Values estimated by a neural network for possibly hypothetical materials (not first-principles results)

formula	space group	functional	energy of formation [eV/atom]
matlockite-type strontium fluoride iodide	-	ML-r²SCAN	-3.16
Rh4 Sc1 Sn6	I-42m	ML-r²SCAN	-0.53
europium(III) vanadate (EuVO4)	P21/m	ML-r²SCAN	-2.97
Ca9Sm4YGa2Co6	Pmmm	ML-r²SCAN	-0.06